Machine-learning estimates, not calculations

crystal & symmetry & case & theory & result \\
\hline
hafnia & Pca21 & Y_Hf–O_i complex & ML-DFT-HSE06 & binding energy (positive if they attract) (Y_Hf(-1) + O_i(0) → Y_Hf–O_i(-1)) 0.3 eV \\
silicon carbide & F-43m & diffusion of the Zn_Si-V_Si complex, 3C, q = +1 & ML-predicted DFT-r2SCAN & migration barrier 4.66 eV \\